# Properties predicted by machine learning for real and hypothetical materials (not first-principles results)

According to ML-G0W0 with spin-orbit coupling, ZnW2O3F4 (Pmn21) has a predicted E_g of 2.32 eV.

At the ML-HSE level, Bi8TaAs7S24 (P1) shows a predicted E_g of 0.98 eV.

According to ML-HSE, Mg3Sc6Th2Te16 (No. 160) has a predicted E_g of 1.38 eV.

According to ML-HSE, MgMnO2Se (No. 63) has a predicted E_g of 0.08 eV.

At the ML-HSE level, Y2Rh2Sn3 (No. 63) shows a predicted E_g of 0.00 eV.

At the ML-G0W0 with spin-orbit coupling level, C14H5AsO5S2W (No. 2) shows a predicted E_g of 3.22 eV.

According to ML-HSE, K3CaPu2O6 (No. 119) has a predicted E_g of 0.13 eV.

At the ML-HSE level, CsSr2LaMg8Ga8N16 (No. 87) shows a predicted E_g of 2.95 eV.

At the ML-HSE level, Mn2HfSnO6 (No. 146) shows a predicted E_g of 3.51 eV.

According to ML-HSE, C2H8N8O6Sr (C2/c) has a predicted E_g of 4.64 eV.

At the ML-HSE level, K2EuP4O12 (No. 82) shows a predicted E_g of 2.88 eV.

According to ML-DD-RSH-CAM with spin-orbit coupling, ordered Mg0.5Hg0.5Te (No. 122) has a predicted E_g of 1.73 eV.